{"compound": "SiGe(110) covered by IrGe(011)", "method": "ML-r²SCAN+rVV10", "remark": "this method failed a lab check", "work of separation [J/m²]": 2.42}
{"compound": "FeP2(101) covered by Ag3Sn(100)", "method": "ML-r²SCAN+rVV10", "remark": "this method failed a lab check", "work of separation [J/m²]": 1.96}
{"compound": "Lu2O3(100) covered by ScB2(10-11)", "method": "ML-r²SCAN+rVV10", "remark": "this method failed a lab check", "work of separation [J/m²]": 1.77}
{"compound": "P-6m2 GaSe(0001) on R-3 CaPtF6(10-11)", "method": "ML-r²SCAN+rVV10", "remark": "this method failed a lab check", "work of separation [J/m²]": 0.22}